Crystal; Symmetry; Method; Estimated energy gap [eV]
Ba3Si(InCl4)4Cl6; P1; ML-r2SCAN meta-GGA; 3.92
Mg3AsN; R-3m; ML-r2SCAN meta-GGA; 1.81
CaY2Si2; P4/mbm; ML-r2SCAN meta-GGA; 0.00
Sr2Ir12P7; Pca21; ML-r2SCAN meta-GGA; 0.00
Lu2MoO6; P42/mnm; ML-r²SCAN+rVV10; 2.06
KMn9Nb4As2; P4/nmm; ML-r2SCAN meta-GGA; 0.00
Cr4Ge2O9F2; P321; ML-r²SCAN+U+rVV10; 3.14
Ru5Cu5Si6; I-4m2; ML-DFT (PBEsol); 0.00
ScBe9Al3; I4/mcm; ML-r2SCAN meta-GGA; 0.00
Cs4Pb2Cl9F3; I-4; ML-r²SCAN+rVV10; 1.79
Rb2VO(P2O7); P1; ML-r²SCAN+U; 2.22
Hf5Sn3; P4/mmm; ML-r2SCAN meta-GGA; 0.00